# ML estimates for real and hypothetical materials (not first-principles results)

ML-r2SCAN run on MgTi2S4 (Fd-3m) finished: average linear thermal expansivity at T = 300 K = 7.8 10⁻⁶/K
ML-r2SCAN, quasi-harmonic to first order run on Sr10Si3Ge2O20 (Pnma) finished: average linear CTE at 300 K (r2SCAN) = 10.8 10⁻⁶/K
ML-r2SCAN, quasi-harmonic to first order run on YB2C (R-3m) finished: average linear CTE at 300 K (r2SCAN) = 5.9 10⁻⁶/K
ML-r2SCAN run on BaMgPdO4 (P2_1/c) finished: average linear thermal expansivity at T = 300 K = 9.8 10⁻⁶/K
ML-r2SCAN, quasi-harmonic to first order run on Ba4La4Ti23Mn23 (Pnnm) finished: average linear CTE at 300 K (r2SCAN) = 12.6 10⁻⁶/K
ML-r2SCAN run on Ca3ZnSiPtO8 (Cm) finished: average linear thermal expansivity at T = 300 K = 8.6 10⁻⁶/K
ML-r2SCAN run on Sc5Al3F2 (Cmcm) finished: average linear thermal expansivity at T = 300 K = 13.0 10⁻⁶/K
ML-r2SCAN, quasi-harmonic to first order run on SrMg2 (Fd-3m) finished: average linear CTE at 300 K (r2SCAN) = 20.1 10⁻⁶/K
ML-r2SCAN run on Mg2Zn3W5O20 (C2/m) finished: average linear thermal expansivity at T = 300 K = 6.8 10⁻⁶/K
ML-r2SCAN, quasi-harmonic to first order run on BaCa2O3 (Immm) finished: average linear CTE at 300 K (r2SCAN) = 13.1 10⁻⁶/K
ML-r2SCAN run on Mg2Nb6InCoPd7 (Cmcm) finished: average linear thermal expansivity at T = 300 K = 10.6 10⁻⁶/K
ML-r2SCAN, quasi-harmonic to first order run on Zr5In2SiPd18Rh (Cmm2) finished: average linear CTE at 300 K (r2SCAN) = 11.0 10⁻⁶/K